formula  space group  method  result
ZrIn3Au5Se2S7  C2/m  ML-r2SCAN  hole mass 0.73 m_e
cubic BaSrMgWO$_{6}$  F-43m  ML-r2SCAN+U  hole mass 2.13 m_e
triclinic Te$_{15}$H$_{9}$NO$_{2}$  P-1  ML-r2SCAN+rVV10  hole mass 1.00 m_e
tetragonal ordered Mg$_{0.6}$Cd$_{0.4}$Te$_{0.25}$S$_{0.75}$  I-4m2  ML-HSE06 with spin-orbit coupling where it matters, averaged at 300 K, over all directions  mean hole mass in HSE06 0.70 mₑ
SrLi6AsS5Br3  Cc  ML-r2SCAN  hole mass 2.47 m_e
triclinic K$_{2}$Pt$_{3}$HfS$_{6}$  P1  ML-r2SCAN  hole mass 1.92 m_e
orthorhombic PdInF$_{5}$  Pnna  ML-r2SCAN+U  hole mass 6.2 m_e
monoclinic Pb$_{2}$(IO$_{3}$)(AsO$_{4}$)  P2$_{1}$/c  ML-r2SCAN  hole mass 4.7 m_e
monoclinic Na$_{3}$B$_{5}$O$_{8}$Se  P2$_{1}$/c  ML-r2SCAN  hole mass 8.1 m_e
triclinic C$_{10}$K$_{14}$Be$_{2}$CdI$_{4}$N$_{2}$O$_{4}$  P-1  ML-r2SCAN+rVV10  hole mass 8.1 m_e
orthorhombic AtI  Cmcm  ML-r2SCAN+rVV10  hole mass 0.89 m_e
rhombohedral Li$_{4}$ScSbO$_{6}$  R-3m  ML-r2SCAN  hole mass 2.24 m_e
tetragonal Co$_{2}$Zr(CN)$_{8}$  I4/mcm  ML-r2SCAN  hole mass 2.21 m_e
monoclinic Ba$_{6}$YBr$_{6}$F$_{9}$  P2$_{1}$/c  ML-r2SCAN  hole mass 5.4 m_e
monoclinic Li$_{2}$CeMgTe$_{3}$Se  P2/m  ML-r2SCAN  hole mass 1.05 m_e
Na4Ni7(AsO4)6  Cm  ML-r2SCAN+U  hole mass 9.2 m_e
CsSmS2  R-3m  ML-r2SCAN+rVV10  hole mass 0.99 m_e
Cu3V2F12·12H2O  P-1  ML-r2SCAN+U  hole mass 17.7 m_e
MnBi2O4  P42/mbc  ML-r2SCAN+U  hole mass 6.1 m_e
rhombohedral MgIn$_{2}$Se$_{4}$  R-3m  ML-r2SCAN+rVV10  hole mass 1.99 m_e
Li8Ta3W2Sb5O30  P1  ML-r2SCAN  hole mass 4.7 m_e
triclinic Cs$_{3}$Ag$_{4}$Sn$_{4}$BiS$_{12}$  P-1  ML-r2SCAN+rVV10  hole mass 2.05 m_e
Rb2Co3F8  C2/m  ML-r2SCAN+U+rVV10  hole mass 18.2 m_e
monoclinic Na$_{2}$Ni$_{2}$La$_{12}$O$_{21}$  C2/c  ML-r2SCAN+U  hole mass 9.8 m_e